Predictions of a model fitted to DFT for known or invented materials.

Task: estimate the ML-HSE result for Ca3Fe2(SeO3)6 (R-3c).
Answer: high-frequency dielectric constant ε∞ 3.39

Q: What does ML-r²SCAN give for AgHgCd2InTeS4 (C222_1)?
A: The r2SCAN high-frequency relative permittivity is 7.48.

Q: What does ML-r2SCAN and r2SCAN+rVV10 give for Ba5Li2Si3Te8Se4 (C222)?
A: The high-frequency dielectric constant ε∞ is 6.11.

Task: estimate the ML-HSE result for BiO2 (Pnma).
Answer: high-frequency dielectric constant ε∞ 5.88

Task: estimate the ML-r²SCAN result for Th3P4-type Th3Sb4.
Answer: high-frequency dielectric constant ε∞ 26.4

Task: estimate the ML-r²SCAN result for CsBaCa2Mg7Al9N16 (P1).
Answer: r2SCAN high-frequency relative permittivity 4.79

Q: What does ML-r²SCAN give for LiCd2AlSe4 (I-42m)?
A: The r2SCAN high-frequency relative permittivity is 5.38.

Q: What does ML-r²SCAN give for CsLiPuGe3S12 (P2_1/m)?
A: The r2SCAN high-frequency relative permittivity is 5.07.

Q: What does ML-r²SCAN give for Ce3AgGeS7 (Pmna)?
A: The high-frequency dielectric constant ε∞ is 6.76.

Q: What does ML-r²SCAN give for LaCu2PuO2S2 (P4mm)?
A: The r2SCAN high-frequency relative permittivity is 7.57.

Q: What does ML-PBEsol+U give for Li2MgW2O8 (I-42m)?
A: The high-frequency dielectric constant ε∞ is 3.34.

Q: What does ML-r2SCAN and r2SCAN+rVV10 give for Sr3Al2O6 (P21/c)?
A: The high-frequency dielectric constant ε∞ is 3.02.

Task: estimate the ML-r²SCAN result for Na4Ti3S14 (C2/c).
Answer: r2SCAN high-frequency relative permittivity 5.94

Task: estimate the ML-HSE result for Y2Mo3O12 (C2/c).
Answer: high-frequency dielectric constant ε∞ 3.81

Q: What does ML-r2SCAN+U give for BaZnO3 (P2_1)?
A: The high-frequency dielectric constant ε∞ is 3.61.

Task: estimate the ML-r²SCAN result for ZnGa2O4 (P-3).
Answer: high-frequency dielectric constant ε∞ 3.41

Q: What does ML-HSE give for ZnFe2Te3S (P1)?
A: The high-frequency dielectric constant ε∞ is 9.5.

Task: estimate the ML-r2SCAN+U and HSE06 result for Rb2ErBiF8 (I4mm).
Answer: high-frequency dielectric constant ε∞ 2.28

Task: estimate the ML-HSE result for NaCr2InGe4S12 (P-1).
Answer: high-frequency dielectric constant ε∞ 5.72

Task: estimate the ML-HSE result for FrNa2AsSe2S2 (I-42m).
Answer: high-frequency dielectric constant ε∞ 3.91

Q: What does ML-HSE give for Tl3BiO3 (I-43m)?
A: The high-frequency dielectric constant ε∞ is 6.89.

Q: What does ML-r2SCANh give for Ba(ClO3)2 (Fdd2)?
A: The high-frequency dielectric constant ε∞ is 2.47.

Q: What does ML-r2SCAN+rVV10 and HSE06 give for Cs4LaYTe12P4 (P2_1/c)?
A: The high-frequency dielectric constant ε∞ is 6.88.

Q: What does ML-HSE give for KLaF4 (Pnma)?
A: The high-frequency dielectric constant ε∞ is 2.27.